ML-r2SCAN+rVV10 gives In$_{3}$GaBi (No. 11) a plasma frequency of 5.7 eV.
ML-r²SCAN predicts that Gd$_{2}$Te$_{2}$O$_{7}$ (No. 227) has a predicted band gap of 1.2 eV.